crystal  symmetry  system  functional  remark  result
amorphous SiO2/HfO2 interface modified by an oxide layer of 50 at.% P and 50 at.% Yb on a cation basis  -  -  ML-r2SCAN  a learned potential made the glass; this method failed a lab check; the HfO2 is largely crystalline  threshold voltage shift ΔVth -0.230 V
Ba3FeMo2S6O3  R-3m  -  ML-HSE06  -  estimated energy gap 1.03 eV
orthorhombic ZrPtGe (001) contact to orthorhombic PbO (100)  -  -  ML-r²SCAN+rVV10 with HSE06 band edges  this method failed a lab check  ΦBn 0.56 eV
ErSc3PN3  Cm  -  ML-r2SCAN  -  bulk modulus B0 156 GPa
Na(110) on Al-ended LiAlO2(101) (γ-LiAlO2 structure)  -  -  ML-r²SCAN+rVV10 with HSE06 band edges  -  ΦBn 1.94 eV
Cs2CdI4  Pnma  -  ML-r2SCAN  without LO-TO splitting  ω_max(Γ) 161 cm^-1
β-Lu2O3/β-Al0.25Ga1.75O3 on β-Ga2O3(−201)  -  -  an ML model of a dielectric-dependent hybrid + SOC  this method failed a lab check  barrier height for holes going from β-Lu2O3 to β-Al0.25Ga1.75O3 0.67 eV
Fe2GeN6O18  R-3  -  ML-HSE06  -  estimated energy gap 2.86 eV
Bi (0001)/ilmenite-type MgTiO3 (10−14)  -  -  ML-r²SCAN+rVV10 with HSE06 band edges  -  ΦBn 1.21 eV
LaGdCu2O2Te2  P4mm  neutral O vacancy, O-rich  ML-r2SCAN  -  defect formation energy 6.48 eV
CrGeIrO6  P4_2nm  -  ML-r²SCAN+U  -  estimated energy gap 0.11 eV
4H-SiC–Dy0.7Zr0.3O1.2N0.3 interface  -  -  ML-r²SCAN with hybrid band edges  a learned potential made the glass; this method failed a lab check; 4f levels left out  electron barrier height -0.06 eV
LiSbS2(10-14) slab  R-3m  -  ML-r²SCAN+rVV10  -  ionization potential 4.64 eV
ZnGa2GeN4  I-42m  Sb incorporated on the Ge sublattice (SbGe)  ML-r²SCAN with HSE06 band edges  further charges may be stable  (+1/0) CTL above the VBM 2.94 eV
monolayer PtS2 on Fe(100)  -  -  ML-r²SCAN+rVV10 with HSE06 band edges  this method failed a lab check  ΦBn 1.48 eV
InGaSb2–Ti0.9Al0.1O1.95 interface  -  -  ML-r²SCAN with hybrid band edges  a learned potential made the glass; this method failed a lab check  electron barrier height 1.47 eV